# Neural-network predictions for materials that may not exist (not simulated directly)

At the ML-r2SCAN level, a pair of Zr_Cu and Cu_Zr antisite defects in CuFeZr6 (I4/mmm) (charge: 0) shows an antisite pair formation energy (nearby sites) of 1.2 eV.
At the ML-r²SCAN+rVV10 with HSE06 band edges level, a vacancy on the Te sublattice in ordered CdTe0.8S0.2 (Imm2) (in the growth limit that most favours this defect) (remark: further charges may be stable) shows a formation energy for E_F in the middle of the band gap of 1.4 eV.
At the ML-r2SCAN level, Rh2Ge on AlSb(110) shows an interface energy E_int of 0.1 J/m².
According to ML-r²SCAN with HSE06 band edges, a N atom occupying an O lattice site in hexagonal perovskite Ta4Ba5O15 (in the growth limit that most favours this defect) (remark: further charges may be stable) has a formation energy for E_F in the middle of the band gap of 1.4 eV.
At the ML-r2SCAN level, Rb2Mg(SO4)2·6H2O (P21/c) shows an effective mass of electrons of 0.5 m_0.
According to ML-r2SCAN, CdCu2Ge5S12 (I-4) (temperature: 300 K) has a κ_L (isotopically pure) of 3 W m-1 K-1.
According to ML-r²SCAN+rVV10 with HSE06 band edges, Ta(110) on Ti-ended CaTiO3(010) (orthorhombic perovskite structure) has a Φ_Bn of 0.3 eV.
According to ML-r²SCAN and r²SCAN+rVV10, Be2Cd3Se5 (I-4m2) has a static ε_r of 9.